Machine-learning estimates for real and hypothetical materials.

Task: estimate the ML-r2SCAN meta-GGA result for the (111) surface of SnSe2 [Fd-3m].
Answer: predicted band gap at the surface 0.42 eV

Q: What does ML-r2SCAN meta-GGA give for Sc2CuSi2 [C2/m]?
A: The Young's modulus of elasticity is 182 GPa.

Task: estimate the ML-r2SCAN meta-GGA result for Mn2Al15Ag [Fddd].
Answer: mean sound velocity v_m 4.09 km s⁻¹

Q: What does ML-r2SCAN meta-GGA give for Y8Zr9Al3Os6Pt2 [C2/m]?
A: The real permittivity ε′ at 633 nm is 2.2.

Q: What does ML-r²SCAN+rVV10 give for Sc2RhTe4 [C2/m]?
A: The elastic modulus c11 is 93 GPa.

Task: estimate the ML-r2SCAN meta-GGA result for Ca6LaNbSe3S4 [P2/m].
Answer: reflectivity at 633 nm 23.1 %

Task: estimate the ML-r2SCAN meta-GGA result for Ti13Ga14SiNi14Ir [Amm2].
Answer: daylight transmittance of a 10 nm film 17.7 %

Task: estimate the ML-r²SCAN+rVV10 result for Sr2KHfS5 [Cmc21].
Answer: atomisation energy per atom 4.88 eV atom⁻¹

Task: estimate the ML-HSE06 hybrid DFT result for ordered Li1.5Na0.5PO3F [P-3m1].
Answer: refractive index 1.466

Task: estimate the ML-r²SCAN shifted to the HSE06 gap result for Gd12Mo3IO27 [R-3].
Answer: RI at 589 nm (along c) 2.29

Q: What does ML-r²SCAN shifted to the HSE06 gap give for BaNd2MgS5 [I4/mcm]?
A: The double refraction for 589 nm light is 0.032.

Q: What does ML-r²SCAN+rVV10 give for Sr4Sc8Ga9Si3 [P-3m1]?
A: The solar absorptivity of the opaque material is 46.6 %.

Task: estimate the ML-r2SCAN meta-GGA result for Cd24Mg7NiO32 [P-1].
Answer: D_calc 7.00 g/cm^3

Q: What does ML-r2SCAN meta-GGA give for Cr8Au3C [Pmm2]?
A: The longitudinal sound velocity is 4.62 km s⁻¹.

Task: estimate the ML-r2SCAN meta-GGA result for dialuminium titanium pentaoxide [Cmc21].
Answer: predicted change in band gap per unit volumetric strain -1.88 eV

Task: estimate the ML-r²SCAN+U result for CoAlNpO6 [P-31c].
Answer: elastic anisotropy index Aᵁ 0.64